{"compound": "LaSnSi(130) surface", "space_group": "Cmcm", "method": "ML-r²SCAN", "vacuum work function [eV]": 3.53}
{"compound": "Ac₃AlO₆", "space_group": "R3̄", "method": "ML-GW (G0W0 from r2SCAN)", "predicted electronic band gap [eV]": 5.39}
{"compound": "Cu2CdSnTe3S", "space_group": "Cm", "system": "Sb on Sn's site", "method": "ML-r2SCAN+rVV10 with HSE06 band edges", "remark": "further charges may be stable", "charge-state transition level (+/0) referenced to the VBM [eV]": 0.41}
{"compound": "Au(111) on B-ended ScB2(11−21) (aluminium diboride structure)", "method": "ML-r2SCAN+rVV10", "remark": "this method failed a lab check", "interfacial cleavage energy [J/m2]": 2.83}
{"compound": "MgTi2MnGa2", "space_group": "Fd-3m", "method": "ML-r²SCAN", "predicted electronic band gap [eV]": 0.00}
{"compound": "HgAl₂Te₃Se", "space_group": "P1", "system": "N atom occupying a Te lattice site", "method": "ML-r2SCAN+rVV10 with HSE06 band edges", "remark": "further charges may be stable", "charge-state transition level (0/-) referenced to the VBM [eV]": 0.19}
{"compound": "La₆PdGa₂(112̄1) surface", "space_group": "P6̄2m", "method": "ML-r²SCAN", "E_ads of H₂O (r2SCAN) [eV]": -0.97}
{"compound": "Sr3Co2Al9", "space_group": "Immm", "method": "ML-r²SCAN", "predicted electronic band gap [eV]": 0.00}
{"compound": "MgZnS₂", "space_group": "Cm", "method": "ML-r2SCAN and r2SCAN+rVV10", "static dielectric constant": 7.3}
{"compound": "VNb2", "space_group": "I4/mmm", "system": "(001) surface", "method": "ML-RPBE", "RPBE ΔE_ads(*Cl) [eV]": -2.32}
{"compound": "a-B₀.₇Zr₀.₃ON₀.₄₃/Ga₂AsSb gate stack", "method": "ML-r2SCAN with hybrid band edges", "remark": "a learned potential made the glass; this method failed a lab check", "barrier height for electrons going from the semiconductor to the insulator [eV]": 2.63}
{"compound": "SrO₂", "space_group": "C2/c", "method": "ML-r²SCAN", "shear modulus [GPa]": 38.5}
{"compound": "Hf₃ZrTe₄S₄", "space_group": "P6₃mc", "method": "ML-r2SCAN+rVV10", "effective mass of a hole (m*h) [m_0]": 0.42}
{"compound": "PdS₂O₆F₂", "space_group": "P1̄", "method": "ML-r2SCAN+rVV10", "electron effective mass m* [m_0]": 16.7}
{"compound": "single-layer TiS₃ supported on HfSiS", "method": "ML-r2SCAN+rVV10 with HSE06 band edges", "remark": "this method failed a lab check", "n-type Schottky barrier height [eV]": 0.30}
{"compound": "amorphous Al38Si33Sr29 oxide", "method": "an ML model of a learned potential", "specific mass [g cm⁻³]": 3.19}
{"compound": "Nd9Sc3O2", "space_group": "P-3m1", "method": "ML-r²SCAN", "unscreened plasma frequency [eV]": 2.24}
{"compound": "amorphous Te33Zr27Si23Y17 oxide", "method": "ML-r²SCAN", "remark": "a learned potential made the glass", "static relative permittivity εr": 14.4}
{"compound": "amorphous Sb39S45Te16", "method": "ML-r2SCAN+rVV10", "remark": "a learned potential made the glass", "per-atom formation energy [eV atom⁻¹]": -0.15}
{"compound": "single-layer Bi₂Te₃ supported on CuZn(110)", "method": "ML-r2SCAN+rVV10", "work per unit area to rigidly separate the interface [J/m2]": 0.79}
{"compound": "In₀.₉₃₇₅Al₀.₀₆₂₅As₀.₉₃₇₅Sb₀.₀₆₂₅/Zn₀.₇₅Mg₀.₂₅Te heterojunction on InAs₀.₃₇₅P₀.₆₂₅(001)", "method": "ML-HSE06 + SOC", "remark": "this method failed a lab check", "barrier height for electrons going from the first layer to the second layer [eV]": 1.49}
{"compound": "ScBi₃O₆", "space_group": "I4̄2m", "method": "ML-HSE06", "predicted electronic band gap [eV]": 3.09}
{"compound": "Al(Tl) alloy at 550 K", "method": "ML-r²SCAN", "GB segregation free energy [eV]": -0.76}
{"compound": "CoC", "space_group": "P6₃/mmc", "system": "neutral C monovacancy, C-rich", "method": "ML-r²SCAN", "defect formation energy [eV]": -0.07}